ML-DFT-r2SCAN predicts that tetragonal Ce2NiPb2Pt (No. 102) has a volume dependence of the magnetic moment, ∂ln m/∂ln V of 1.03.

ML-DFT-r2SCAN predicts that tetragonal Cu2NiPt (No. 99) has a volume dependence of the magnetic moment, ∂ln m/∂ln V of 1.46.

ML-DFT-r2SCAN predicts that tetragonal Ni3RhSi4Y4 (No. 115) has a volume dependence of the magnetic moment, ∂ln m/∂ln V of 0.45.

ML-DFT-r2SCAN predicts that tetragonal EuPt2Si2 (No. 139) has a volume dependence of the magnetic moment, ∂ln m/∂ln V of 0.05.

ML-DFT-r2SCAN predicts that tetragonal Al4MoNi15 (No. 123) has a volume dependence of the magnetic moment, ∂ln m/∂ln V of 1.49.

ML-DFT-r2SCAN gives cubic IrNi4Sc (No. 216) a volume dependence of the magnetic moment, ∂ln m/∂ln V of 1.60.

ML-r²SCAN+rVV10 gives TaNb3Mo4Se16 (R3m) a volume dependence of the magnetic moment, ∂ln m/∂ln V of 1.11.

ML-DFT-r2SCAN predicts that Ba2NiSnO6 (Fm-3m) has a volume dependence of the magnetic moment, ∂ln m/∂ln V of 1.27.

ML-DFT-r2SCAN gives tetragonal Ni2PtTa2 (No. 139) a volume dependence of the magnetic moment, ∂ln m/∂ln V of 3.73.

ML-DFT-r2SCAN predicts that tetragonal CrNi6Ta (No. 123) has a volume dependence of the magnetic moment, ∂ln m/∂ln V of 0.96.

ML-DFT-r2SCAN predicts that monoclinic CuMg2S3 (No. 7) has a volume dependence of the magnetic moment, ∂ln m/∂ln V of 0.62.

ML-DFT-r2SCAN gives tetragonal Mn4Ni4Pt6Ta13Ti (No. 123) a volume dependence of the magnetic moment, ∂ln m/∂ln V of 2.09.

ML-DFT-r2SCAN predicts that orthorhombic Fe2GaRh5 (No. 69) has a volume dependence of the magnetic moment, ∂ln m/∂ln V of 0.63.

ML-r²SCAN+U predicts that triclinic CaCu4O7Tl (No. 1) has a volume dependence of the magnetic moment, ∂ln m/∂ln V of 0.32.

ML-DFT-r2SCAN predicts that orthorhombic CuEuIn (No. 62) has a volume dependence of the magnetic moment, ∂ln m/∂ln V of 0.02.

ML-DFT-r2SCAN predicts that tetragonal Fe3HfNb2 (No. 123) has a volume dependence of the magnetic moment, ∂ln m/∂ln V of 2.64.